Neural-network predictions for real and hypothetical materials (not calculations).

SrGaPaO5 (C2/c, monoclinic), (0 0 1) facet, from the bulk band edges
functional: ML-r2SCAN
ionization potential: 6.06 eV

Nd2SnS4 (I-42d), (102) surface, from the bulk band edges
functional: ML-HSE06
remark: 4f levels left out
ionization potential: 5.01 eV

Sc(H2PO2)3·H2O (P-1, triclinic), (0 1 -1) facet, from the bulk band edges
functional: ML-HSE06
ionization potential: 8.20 eV

Fe2O3 (Pbcn, orthorhombic), (1 0 0) facet, from the bulk band edges
functional: ML-r2SCAN
ionization potential: 5.80 eV

YWN3 (Cmc21, orthorhombic), (1 3 1) facet, from the bulk band edges
functional: ML-HSE06
ionization potential: 5.82 eV

YAlWO6 (P-31c, trigonal), (10-10) facet, from the bulk band edges
functional: ML-HSE06
ionization potential: 7.56 eV

NdBi2O4Cl (P4/mmm, tetragonal), (1 0 1) facet, from the bulk band edges
functional: ML-HSE06
remark: 4f levels left out
ionization potential: 6.16 eV

NaBiP2S7 (P21/c, monoclinic), (1 1 0) facet, from the bulk band edges
functional: ML-HSE06
ionization potential: 6.78 eV

KCd2Zn2As2P (R-3m, rhombohedral), (01-15) facet, from the bulk band edges
functional: ML-HSE06
ionization potential: 4.08 eV

Rb2LiRhH6 (P-3m1), (10-10) surface, from the bulk band edges
functional: ML-r2SCAN
ionization potential: 4.05 eV

AuScSnS3 (Pnma, orthorhombic), (0 0 1) facet, from the bulk band edges
functional: ML-HSE06
ionization potential: 5.07 eV

Al2Te3 (Immm), (001) surface, from the bulk band edges
functional: ML-HSE06
ionization potential: 5.38 eV

Sr2YSbO6 (P-3, trigonal), (01-12) facet, from the bulk band edges
functional: ML-r2SCAN
ionization potential: 5.93 eV

RbSi3As3 (Pmn21), (110) surface, from the bulk band edges
functional: ML-r2SCAN
ionization potential: 4.18 eV

ZnVO3 (Cmcm, orthorhombic), (1 1 0) facet, from the bulk band edges
functional: ML-r²SCAN+U
ionization potential: 5.42 eV

Te2VO6 (P42/mnm), (110) surface, from the bulk band edges
functional: ML-HSE06
ionization potential: 6.12 eV

Mg2Hf3Se8 (P213, cubic), (2 1 0) facet, from the bulk band edges
functional: ML-HSE06
ionization potential: 6.46 eV

Mg4ZnS5 (P2/m), (111) surface, from the bulk band edges
functional: ML-r²SCAN+rVV10
ionization potential: 5.54 eV

Sr3In2P4 (Pnnm, orthorhombic), (0 1 1) facet, from the bulk band edges
functional: ML-r2SCAN
ionization potential: 3.45 eV

Tl3PS4 (Pnma, orthorhombic), (1 2 0) facet, from the bulk band edges
functional: ML-r²SCAN+rVV10
ionization potential: 5.28 eV

Zn3(BO3)2 (Pnnm), (120) surface, from the bulk band edges
functional: ML-HSE06
ionization potential: 7.57 eV

GdSb2O4I (P4/mmm, tetragonal), (1 1 2) facet, from the bulk band edges
functional: ML-HSE06
ionization potential: 5.54 eV

CsPaAs2 (P-3m1), (0001) surface, from the bulk band edges
functional: ML-HSE06
ionization potential: 1.74 eV

YCl3 (Cmcm, orthorhombic), (0 2 1) facet, from the bulk band edges
functional: ML-r²SCAN+rVV10
ionization potential: 8.08 eV

CsCuPo3Se (P212121, orthorhombic), (0 1 1) facet, from the bulk band edges
functional: ML-r2SCAN
ionization potential: 4.26 eV

MnFe(BO3)2 (P-1, triclinic), (0 1 1) facet, from the bulk band edges
functional: ML-r²SCAN+U
ionization potential: 7.04 eV

La2Pd2O5 (P42/m), (103) surface, from the bulk band edges
functional: ML-r2SCAN
ionization potential: 4.83 eV

InAlSb2 (I-42d, tetragonal), (2 1 3) facet, from the bulk band edges
functional: ML-r²SCAN+rVV10
ionization potential: 4.85 eV

CdHgO2 (R-3m, rhombohedral), (11-20) facet, from the bulk band edges
functional: ML-HSE06
ionization potential: 6.01 eV

CsRb2PuF6 (P21/c), (10-2) surface, from the bulk band edges
functional: ML-r²SCAN+U
ionization potential: 2.88 eV

Ba2Sr4Al3Sb3O18 (P-3m1, trigonal), (10-12) facet, from the bulk band edges
functional: ML-r2SCAN
ionization potential: 5.91 eV

AlFeSb2Pd2O12 (P213, cubic), (1 0 0) facet, from the bulk band edges
functional: ML-r²SCAN+U
ionization potential: 7.87 eV